Estimates for ideal, clean interfaces

| crystal | method | remark | work per unit area to separate the interface into two free surfaces [J/m2] |
|---|---|---|---|
| R-3m Sb(0001) on F-43m AlSb(110) | surrogate r²SCAN+rVV10 | this method failed a lab check: work of separation | 0.26 |
| PtSi(011) on top of BaGeO3(001) | surrogate r²SCAN+rVV10 | this method failed a lab check: work of separation | 1.42 |
| Ti8C5(01-12) on top of LaS(100) | surrogate r²SCAN+rVV10 | - | 1.57 |
| CoSn2(101) on top of YIr2(110) | surrogate r²SCAN+rVV10 | - | 3.18 |